Output of a DFT surrogate for known or invented materials (not calculations):

| Crystal | Space group | Functional | Bulk modulus [GPa] |
|---|---|---|---|
| Nb<sub>4</sub>ScC<sub>4</sub> | P-3m1, #164 | ML-r2SCAN meta-GGA | 237 |
| TiNi<sub>3</sub>N<sub>4</sub> | I4/mcm, #140 | ML-r2SCAN meta-GGA | 212 |
| Hf3TiAu3 | Pbam | ML-r2SCAN meta-GGA | 146 |
| Cu2SnPSO | P-1 | ML-r2SCAN+rVV10 | 55 |